1. amorphous Ti55Sc39Y6 oxynitride with 46% N: ML-r2SCAN+rVV10 (remark: a learned potential made the glass) Young's modulus 150 GPa
2. intermetallic PtAg(011) (space group #62): ML-RPBE adsorption energy of CO by RPBE -1.51 eV
3. BrCa₂FeO₃ (space group #129): ML-r2SCAN+U+rVV10 and HSE06 static permittivity 15.3
4. AuGeP (space group #5): ML-r2SCAN (remark: without LO-TO splitting) top optical phonon 407 cm-1
5. a-As₃₉Ge₃₅Te₂₆: ML-r2SCAN+D3 (remark: a learned potential made the glass) formation energy 0.08 eV/atom
6. Na2LaHoAl2TeO10 (space group P21/c): ML-r2SCAN shear modulus 89 GPa
7. Ba12Bi11Se10S21 (space group Cm): ML-r2SCAN+rVV10 plasma frequency 1.11 eV
8. amorphous In49Ge27Ti24 oxide: ML-r2SCAN+rVV10 (remark: a learned potential made the glass) formation energy -2.16 eV/atom